Surrogate-model predictions

Task: estimate the ML-estimated hybrid DFT (HSE06) result for Mn on C's site next to Sn on C's site in diamond (C).
Answer: binding energy (positive if they attract) (Mn_C(+2) + Sn_C(0) → Mn_C–Sn_C(+2)) 0.41 eV

Q: What does ML-estimated hybrid DFT (HSE06) give for the Se_{O}-Si_{Al} complex in theta-Al2O3 (#12)?
A: The binding energy (positive if they attract) (Se_O(+2) + Si_Al(+1) → Se_O–Si_Al(+3)) is -1.14 eV.

Q: What does ML-predicted hybrid DFT (HSE06) give for the Mg_{Ga}-Sb_{Ga} complex in β-Ga2O3?
A: The binding energy (positive if they attract) (between neutral defects) is 2.99 eV.

Task: estimate the surrogate hybrid DFT (HSE06) result for the Ba_{La}-Mn_{i} complex in rhombohedral LaAlO3 (#167).
Answer: binding energy (positive if they attract) (Ba_La(-1) + Mn_i(+1) → Ba_La–Mn_i(0)) 0.39 eV